None of the values below was calculated or measured; each is a machine-learned estimate of what the named method would yield. Some random noise has been added.

Based on ML-predicted r2SCAN, the relaxed separation work (lower of the values for leaving the impurity on the film or on the substrate) for the Bi(0001)/fluorite-type CoSi2(111) boundary decorated with 7.4e14 Zr atoms per square centimetre (remark: not checked against measurements) is estimated at 2.06 J/m2.
ML-predicted r2SCAN | Au(001)/HfGeO4(001) (scheelite structure) with 0.38 ML of P between film and substrate (remark: not checked against measurements) | work of adhesion (energy per area to part the interface into relaxed surfaces, leaving the impurity where the energy is lower) | 0.2 J/m2
According to ML-predicted r2SCAN, the work of separation for Ni(001) deposited over an amount of P equivalent to 3/4 ML on Ta-ended ε-TaN-type TaN(0001) (remark: not checked against measurements) equals about 3.7 J/m².
Question: For the interface between Tl(0001) and O-ended PtCoO2(0001) (delafossite structure) containing H at an areal density of 10.1 nm^-2 (remark: not checked against measurements), what is the interfacial work of separation (both surfaces relaxed, impurity retained by the one that binds it more strongly) in ML-predicted r2SCAN? Answer: 0.0 J/m².
Note on Sb(0001) on orthorhombic perovskite-type LaGaO3(120) with N at a coverage of 0.60 ML between them (remark: this method failed a lab check: a work of adhesion's change between two substrates): relaxed work of adhesion with ML-predicted r2SCAN+rVV10 is about 0.3 J/m2.
ML-predicted r2SCAN+rVV10 puts the film-substrate work of separation (including relaxation, with the impurity remaining on the surface where it is more stable) for a layer of In(101) on a substrate of SrMoO3(110) (cubic perovskite structure) with 7.2 atoms of O per square nanometre sandwiched between them (remark: this method has passed no lab check, and failed one on pairs that react) at 1.9 J/m2.
Method: ML-predicted r2SCAN+rVV10; property: work of adhesion (energy per area to part the interface into relaxed surfaces, leaving the impurity where the energy is lower); structure: Ni(111) bonded to bixbyite-type Y2O3(110) with Cl at 8.8 atoms per nm² in between (remark: this method failed a lab check: a work of adhesion's change between two substrates); value: about 0.57 J/m².
Within the ML-predicted r2SCAN+rVV10 approximation, the work of separation (relaxed separated slabs minus the joined interface, per unit area, with the impurity on its preferred side) for Bi(0001) in contact with Pd2Si(0001) (Fe2P structure) across an interface containing a sheet density of 1.2e15 C atoms per cm² (remark: this method has passed no lab check, and failed one on pairs that react) takes the value 0.9 J/m².
For Os(0001) on B-ended TiB2(0001) (aluminium diboride structure) with 1.1e15 Cl atoms per square centimetre trapped beneath the film (remark: this method has passed no lab check, and failed one on pairs that react), ML-predicted r2SCAN+rVV10 gives the relaxed separation work (lower of the values for leaving the impurity on the film or on the substrate) as 0.90 J/m².
In this work, the work of separation (relaxed separated slabs minus the joined interface, per unit area, with the impurity on its preferred side) for the Au(001)-on-MnP-type NiGe(011) interface carrying 0.29 ML of N (remark: not checked against measurements) at the ML-predicted r2SCAN level is about 1.2 J/m2.
The ML-predicted r2SCAN+rVV10 prediction for the separation energy per unit area (after relaxation, impurity kept on the side that minimizes the energy) of NiAl(110) in contact with LaScO3(100) (orthorhombic perovskite structure) across an interface containing a sheet density of 8.7e14 Mn atoms per cm² (remark: this method failed a lab check: a work of adhesion's change between two substrates) is 1.9 J/m².
Modelling a film of Co(0001) on ZrO2(001) (baddeleyite structure) with 1.1e15 atoms/cm² of F at the interface (remark: this method failed a lab check: a work of adhesion's change between two substrates) with ML-predicted r2SCAN+rVV10, one finds that the separation energy per unit area (after relaxation, impurity kept on the side that minimizes the energy) is 1.6 J/m².
With ML-predicted r2SCAN, the relaxed work of separation for rutile-type SnO2(110) covered first with Si at a coverage of 0.75 ML and then with Au(111) (remark: not checked against measurements) is 1.6 J/m2.
The ML-predicted r2SCAN+rVV10 functional places the relaxed film-substrate work of separation for the Ir(111)/La2O3(0001) (A-type sesquioxide structure) boundary decorated with 5.6 atoms/nm² of Cl (remark: this method failed a lab check: a work of adhesion's change between two substrates) at 1.09 J/m2.
For the interfacial work of separation for Al3Sc(111) on SiC(11-20) (4H structure) with C at a dose of 1.2e15 cm^-2 trapped beneath the film (remark: this method failed its lab check), the ML-predicted r2SCAN+rVV10 value is about 2.5 J/m².
For a system consisting of NiAl(110) bonded to VC(001) (rock salt structure) with Cl at a dose of 5.2e14 cm^-2 in between (remark: this method has passed no lab check, and failed one on pairs that react), the ML-predicted r2SCAN+rVV10 film-substrate work of separation (including relaxation, with the impurity remaining on the surface where it is more stable) is 0.5 J/m².
The entry for a layer of Ag(111) on a substrate of rutile-type IrO2(110) with O impurities at 1.1e15 cm⁻² sandwiched between them (remark: not checked against measurements) records the ML-predicted r2SCAN work of separation as about 2.1 J/m2.
The short answer is that the ML-predicted r2SCAN relaxed work of separation (cost per unit area of detaching the film, with the impurity on the more favourable face) for NbB(010) (CrB structure) covered first with O at a coverage of 1/4 ML and then with TiN(001) (remark: not checked against measurements) is 1.07 J/m².
